CuPt (space group R-3m) was studied in ML-DFT-r2SCAN, where its enthalpy of formation equals -0.16 eV atom⁻¹. GaV3O9 (space group P63/m) was studied in ML-DFT-r2SCAN, where its optical dielectric constant calculated with r2SCAN equals 3.62. Within ML-DFT-r2SCAN, Pt4SnMgBi2 (space group P2/m) is found to have an estimated band gap of 0.00 eV. Within ML-r2SCAN+rVV10, glassy Sn7Sb8Se85 (remark: a learned potential made the glass) is found to have a volumetric mass density of 4.59 g/cm^3. Within ML-r2SCAN+rVV10, a (11-2)-oriented surface of Ba3Mg2As4 (space group C2/m) is found to have a work function Φ of 3.41 eV. A C substitutional on S in Zn2SiS2 (space group Cm) (growth conditions giving the lowest defect formation energy) was studied in ML-r2SCAN+rVV10 with HSE06 band edges (remark: further charges may be stable), where its defect formation energy E^f for a mid-gap Fermi level equals 2.43 eV. Within ML-r2SCAN with hybrid band edges, the amorphous Sm2O3/GaSb heterojunction (remark: a learned potential made the glass; this method failed a lab check; 4f levels left out) is found to have a conduction-band edge of Sm2O3 above that of GaSb of 1.84 eV. β-Al1.25Ga0.75O3/β-Al1.25In0.5Ga0.25O3 on β-Al0.5Ga1.5O3(010) was studied in an ML model of a dielectric-dependent hybrid with spin–orbit coupling (remark: this method failed a lab check), where its conduction-band edge of β-Al1.25In0.5Ga0.25O3 above that of β-Al1.25Ga0.75O3 equals -1.00 eV. Within ML-r2SCAN with HSE06 band edges, Cu on Tl's site in TlCuTc2O8 (space group C2/m) (remark: further charges may be stable) is found to have a transition level ε(0/+1) measured from the VBM of 0.57 eV. CdIn2GeP4 (space group Pmn21) was studied in ML-r2SCAN+rVV10, where its elastic shear modulus equals 35.3 GPa. Within ML-r2SCAN+rVV10 with HSE06 band edges, cubic NiMnSb(100) on a rhombohedral TeO3(12-32) substrate (remark: this method failed a lab check) is found to have a Schottky barrier Φn of -0.30 eV. Within ML-r2SCAN+rVV10, Pnnm FeSe2(010) on R3m InGaZnO4(11-20) (remark: this method failed a lab check) is found to have a W_sep of 0.79 J/m2. NaIrF6 (space group R-3) was studied in ML-r2SCAN and HSE06, where its static εr equals 4.54. Sr vacancy (V_Sr) diffusion in Sr8CuB2 (space group C2/m) (path: the easiest) was studied in ML-r2SCAN+rVV10 on a learned potential's paths, where its activation barrier for hopping equals 0.41 eV. Within ML-r2SCAN+rVV10, Tl2V3HS6 (space group P63/mcm) is found to have an enthalpy of formation of -0.89 eV atom⁻¹. Within ML-r2SCAN+rVV10, La2Sn4Ge3Se12 (space group C2) is found to have an enthalpy of formation of -0.81 eV atom⁻¹.